Neural-network predictions for known or invented materials.

Bi2 Cs3 O12 V3 (No. 81) by ML-r2SCAN+U and HSE06 → electronic permittivity 3.50
LaTiVO6 (P3) by ML-r²SCAN → electronic permittivity 5.18
Ca2CdP2 (Cmc21) by ML-r²SCAN → electronic permittivity 8.2
Cd1 Na4 Se6 Si2 (No. 5) by ML-r²SCAN → electronic permittivity 4.90
Au2 Ba1 Se4 Sn1 (No. 23) by ML-r2SCAN and r2SCAN+rVV10 → electronic permittivity 7.24
La3TaO7 (Pnma) by ML-r²SCAN → electronic permittivity 4.40
SnAsF5 (C2/c) by ML-HSE → electronic permittivity 2.64
Ba2 F2 Te1 (No. 139) by ML-r²SCAN → electronic permittivity by r2SCAN 4.16
Mg2WO5 (C2/m) by ML-HSE → electronic permittivity 2.84
Ag2 B2 F12 In1 Rb1 (No. 99) by ML-HSE → electronic permittivity 2.06
As2 La4 O12 W1 (No. 1) by ML-r²SCAN → electronic permittivity 4.03
LaSbSe (Pnma) by ML-HSE → electronic permittivity 13.0